# Neural-network predictions

With ML-r²SCAN+rVV10, we obtain for CrB-type VB(101) covered by Ru(0001) an equilibrium interface separation d_eq of 1.6 angstrom.

With ML-r²SCAN+rVV10, we obtain for Rb2TiSi15As8 (space group P-1) (T/K = 300) an anharmonic linewidth/frequency (heat-capacity-weighted, %) of 1.3.

Calculations on Mg4Pd5Rh4 (space group I4/m) with ML-r2SCAN yield an unscreened free-carrier plasma energy ħω_p of 3.2 eV.

With ML-r²SCAN+rVV10, we obtain for NiAl(110) on SrSnO3(001) (orthorhombic perovskite structure) an equilibrium interface separation d_eq of 1.4 angstrom.